Estimated by a model fitted to DFT

With ML-predicted r2SCAN+rVV10, we obtain for trigonal Ta2C(0001) on a tetragonal Hf2Si(101) substrate an interfacial work of separation of 4.3 J/m^2.